Properties predicted by machine learning for real and hypothetical materials (not calculations)

ML-r2SCAN with HSE06 band edges predicts that a germanium-on-phosphorus substitution in Zn<sub>2</sub>Si<sub>2</sub>SbP<sub>3</sub> (C2) (remark: further charges may be stable) has a transition level above valence band (0/-1) of 0.40 eV.
ML-hybrid DFT (HSE06) predicts that a nitrogen-on-oxygen substitution in Zn<sub>2</sub>BiO<sub>2</sub>(PO<sub>4</sub>) (Cmc2<sub>1</sub>) (remark: further charges may be stable) has a transition level above valence band (0/-1) of 1.47 eV.
ML-r2SCAN with HSE06 band edges gives a lithium-on-calcium substitution in CaB<sub>4</sub>S<sub>7</sub> (Pmn2<sub>1</sub>) (remark: further charges may be stable) a transition level above valence band (0/-1) of 0.54 eV.
ML-r2SCAN with HSE06 band edges predicts that Al on Si's site in Li4SiO4 (Cmcm) (remark: further charges may be stable) has a transition level above valence band (0/-1) of 2.28 eV.
ML-r2SCAN+rVV10 with HSE06 band edges predicts that a hydrogen interstitial in Cu<sub>6</sub>NbVTe<sub>8</sub> (P-42m) (remark: further charges may be stable) has a transition level above valence band (0/-1) of 0.78 eV.
ML-r2SCAN with HSE06 band edges gives an oxygen-on-fluorine substitution in magnesium fluoride (P4<sub>2</sub>/mnm) (remark: further charges may be stable) a transition level above valence band (0/-1) of 5.21 eV.
ML-r2SCAN with HSE06 band edges predicts that copper on the zinc site in Sr<sub>3</sub>Zn<sub>2</sub>Cu<sub>2</sub>As<sub>4</sub> (P-3m1) (remark: further charges may be stable) has a transition level above valence band (0/-1) of 0.00 eV.
ML-r2SCAN+rVV10 with HSE06 band edges gives a nickel-on-copper substitution in Y<sub>3</sub>CuGeS<sub>7</sub> (P6<sub>3</sub>) (remark: further charges may be stable) a transition level above valence band (0/-1) of 2.25 eV.
ML-hybrid DFT (HSE06) gives a lithium-on-zinc substitution in Zn<sub>2</sub>Ge<sub>2</sub>AsP<sub>3</sub> (C2) (remark: further charges may be stable) a transition level above valence band (0/-1) of 0.02 eV.
ML-r2SCAN with HSE06 band edges gives Mg on Sc's site in ScAlCO (P63mc) (remark: further charges may be stable) a transition level above valence band (0/-1) of 0.12 eV.
ML-DD-RSH-CAM gives a chlorine-on-oxygen substitution in double perovskite lanthanum magnesium titanate (remark: further charges may be stable) a transition level above valence band (0/-1) of 5.34 eV.
ML-r2SCAN with HSE06 band edges predicts that a neodymium-on-barium substitution in BABF (P-62c) (remark: further charges may be stable; 4f levels left out) has a transition level above valence band (0/-1) of 7.63 eV.
ML-r2SCAN with HSE06 band edges predicts that Ru on Ta's site in Sr4Ta2O9 (P63/m) (remark: further charges may be stable) has a transition level above valence band (0/-1) of 2.97 eV.
ML-DD-RSH-CAM predicts that a lithium-on-magnesium substitution in MgAl<sub>2</sub>C<sub>2</sub> (P-3m1) (remark: further charges may be stable) has a transition level above valence band (0/-1) of 0.00 eV.
ML-r2SCAN+rVV10 with HSE06 band edges predicts that an oxygen-on-chlorine substitution in TlSnBiCl<sub>6</sub> (R3m) (remark: further charges may be stable) has a transition level above valence band (0/-1) of 0.80 eV.
ML-DD-RSH-CAM predicts that a tungsten-on-tantalum substitution in holmium tantalate (C2/c) (remark: further charges may be stable; 4f levels left out) has a transition level above valence band (0/-1) of 5.08 eV.
ML-r2SCAN with HSE06 band edges gives an aluminum-on-titanium substitution in titanium dioxide (P2<sub>1</sub>/c) (remark: further charges may be stable) a transition level above valence band (0/-1) of 0.60 eV.
ML-r2SCAN with HSE06 band edges predicts that copper on the zinc site in wurtzite-stannite CZTSe (remark: further charges may be stable) has a transition level above valence band (0/-1) of 0.03 eV.
ML-r2SCAN+rVV10 with HSE06 band edges gives a phosphorus-on-germanium substitution in Cu<sub>2</sub>MgGeTe<sub>3</sub>S (Cm) (remark: further charges may be stable) a transition level above valence band (0/-1) of 0.85 eV.
ML-hybrid DFT (HSE06) predicts that an aluminum-on-germanium substitution in Ca<sub>2</sub>GeSiN<sub>4</sub> (I-4) (remark: further charges may be stable) has a transition level above valence band (0/-1) of 0.64 eV.
ML-hybrid DFT (HSE06) predicts that a samarium-on-strontium substitution in SrCa<sub>3</sub>Si<sub>4</sub>As<sub>8</sub> (P2<sub>1</sub>/c) (remark: further charges may be stable; 4f levels left out) has a transition level above valence band (0/-1) of 1.44 eV.
ML-r2SCAN+rVV10 with HSE06 band edges gives a gallium-on-tin substitution in tin telluride (R3m) (remark: further charges may be stable) a transition level above valence band (0/-1) of 0.00 eV.
ML-hybrid DFT (HSE06) predicts that a nitrogen-on-tellurium substitution in TeSe<sub>2</sub> (R-3m) (remark: further charges may be stable) has a transition level above valence band (0/-1) of 0.03 eV.
ML-r2SCAN+rVV10 with HSE06 band edges gives the nitrogen vacancy in O₄H₆AgN₃ (I4̄2d) (remark: further charges may be stable) a transition level above valence band (0/-1) of 2.47 eV.